# Properties predicted by machine learning for materials that may not exist (not first-principles results)

We ran ML-r2SCAN+rVV10 on ML HfSe2 in contact with Pd(110) and found that its work of separation without relaxation is 1.41 J/m².